A fitted model's guesses (not calculations):

According to ML-r²SCAN+rVV10, rhombohedral B(11-20) on tetragonal Sr3SiO5(101) (remark: this method failed a lab check) has a work of separation W_sep of 2.33 J m-2. According to ML-r²SCAN+rVV10, hexagonal Dy(10-11) on cubic SiGe(110) (remark: this method failed a lab check) has a work of separation W_sep of 3.06 J m-2. At the ML-r²SCAN+rVV10 level, R-3m Ti8C5(0001) on F-43m CdSe(111)A, fit 2 (remark: this method failed a lab check) shows a work of separation W_sep of 2.75 J m-2. At the ML-r²SCAN+rVV10 level, I4/mcm Ta2B(101) on Pnma SrRuO3(010), fit 2 (remark: this method failed a lab check) shows a work of separation W_sep of 5.46 J m-2. According to ML-r²SCAN+rVV10, Fm-3m LiF(100) on Fd-3m ZnAl2O4(110) (remark: this method failed a lab check) has a work of separation W_sep of 0.68 J m-2. At the ML-r²SCAN+rVV10 level, Cmmm Ta5B6(010) on C2/m AlWO4(20-1) (remark: this method failed a lab check) shows a work of separation W_sep of 1.88 J m-2. At the ML-r²SCAN+rVV10 level, rhombohedral Bi(01-12) on sulvanite-type Cu3VSe4(100) (remark: this method failed a lab check) shows a work of separation W_sep of 0.62 J m-2. According to ML-r²SCAN+rVV10, tetragonal MgF2(100) on orthorhombic Sr3P4(100) (remark: this method failed a lab check) has a work of separation W_sep of 0.69 J m-2.